## CsHgCl3 (cesium mercury chloride) [P63/mmc, #194]
ML-r²SCAN+rVV10 shifted to the HSE06 gap results
linear absorption coefficient (direct transitions, 589 nm): 0.0 per μm

## P-62m NaO(10-10) on R-3m NaLuS2(10-14), fit 2
ML-r²SCAN+rVV10 results
shortest interatomic distance across the interface: 2.23 angstrom

## CsAg2BiS3 (cesium silver bismuth sulfide) [P21/c, #14]
ML-r²SCAN shifted to the HSE06 gap + SOC results
estimated absorption edge offset above E_g: 0.192 eV

## Zr3O2 [R-3c], (10-10) surface
ML-r²SCAN results
half the trace of the surface stress tensor (tensile positive): 1.26 N/m